Estimates, from a fitted model

Columns: ML-estimated band gap [eV]; ML-estimated bulk modulus [GPa]; ML-estimated atomic volume [Å³ per atom]; ML-estimated Debye characteristic temperature [kelvins]
Tb2Te3 is 0.76 54 31 200
Cs2Zn3S4 is 4.0 31 26 230
K2Gd2Sb2S9 is 2.0 30 26 220
Ge0.6Pb0.4S is 1.3 40 23 210
SnHfO3 is 2.8 32 16.6 270
Ba2Ti4Te9F2 (space group C2/m, No. 12) is 0.11 35 27 180
CsAg0.03Li0.97Te is 2.9 17 35 160
Cl11NNb2Zn2 is 2.8 17 25 180
NaMgN is 2.2 75 13.6 590
BaAsSe3 is 1.8 26 29 180
KSm(PS3)2 is 2.8 29 24 230
K2Al3AgSe6 is 2.8 26 27 200
BaGeSe3 is 2.0 28 30 180
K2AlO4 is 4.4 49 15.6 370
O7RbScV2 is 2.9 47 16.1 360
Gd2Ti2Se2O5 is 1.2 110 15.9 350
Zn0.9In0.1S is 3.3 73 20 330
MgCd2MnS4 is 3.0 60 23 250
Na3Zr2InSe11 is 1.7 31 26 210
VW0.04Te0.96O4 is 1.9 67 13.0 380
AgHgSbSe4 is 1.1 31 26 150
KSbTe2 is 0.50 24 35 160
ReTeSe is 0.80 76 23 240
CsSb(PS3)2 is 2.9 17 26 190